ML-r2SCAN meta-GGA gives Fe3Sb2Si(100) (space group P2_1/c) an adsorption energy of H2O by r2SCAN of -0.3 eV.
ML-r2SCAN meta-GGA gives PdIn(11-20) (space group P6_3/mmc) an adsorption energy of H by r2SCAN of -0.3 eV.
ML-RPBE gives the (01-18) surface of Zr3NbN4 (space group R-3m) an adsorption energy of CO by RPBE of -0.9 eV.
an ML model of the study of adsorption in HSE06 (starting from r²SCAN's structures) predicts that the (100) surface of Ce2Ru2Sn (space group Cmmm) has an adsorption energy of H by HSE06 of -0.8 eV.
an ML model of the study of adsorption in HSE06+D4 (starting from r²SCAN's structures) gives the (100) surface of MgAl2O4 (space group Fd-3m) an adsorption energy of NH3 by HSE06+D4 of -1.4 eV.
ML-RPBE predicts that the (100) surface of ThCrCoSi2 (space group I-4m2) has an adsorption energy of OOH by RPBE of 2.0 eV.
ML-r2SCAN meta-GGA predicts that YPd3Sn2(100) (space group C2/m) has an adsorption energy of O by r2SCAN of -1.1 eV.
ML-RPBE predicts that the (11-20) surface of LaSc(BO3)2 (space group R-3) has an adsorption energy of H by RPBE of 1.3 eV.
ML-r2SCAN meta-GGA predicts that Mg3Ga3N(111) (space group Fd-3m) has an adsorption energy of O by r2SCAN of -1.7 eV.
ML-RPBE predicts that AuTi3As2(101) (space group I4mm) has an adsorption energy of O by RPBE of -2.1 eV.
an ML model of the study of adsorption in HSE06 (starting from r²SCAN's structures) gives the (311) surface of LaNbGe2Pt12 (space group Fddd) an adsorption energy of H by HSE06 of -0.8 eV.
ML-RPBE gives Zr5Au4In(001) (space group P4/mmm) an adsorption energy of S by RPBE of -2.9 eV.